orthorhombic Al2Ca3P4 [#58] by ML-HSE06+D3 -> formation energy per atom -1.1 eV/atom
Ca5GeS6 [C2/m] by ML-r²SCAN+rVV10 -> formation energy per atom -2.1 eV/atom
CdZnInOF5 [Pna21] by ML-r²SCAN+rVV10 -> formation energy per atom -2.4 eV/atom
tetragonal As4La5O [#79] by ML-r²SCAN+rVV10 -> formation energy per atom -2.1 eV/atom
trigonal Ba2N6Nd3Sr4 [#164] by ML-r²SCAN+rVV10 -> formation energy per atom -1.0 eV/atom
tetragonal AgFe6NiPt6Y2 [#99] by ML-r²SCAN -> formation energy per atom -0.5 eV/atom
triclinic AsS4Te [#2] by ML-r²SCAN -> formation energy per atom 0.0 eV/atom
trigonal Be3Mo2N6W [#156] by ML-r²SCAN -> formation energy per atom -0.9 eV/atom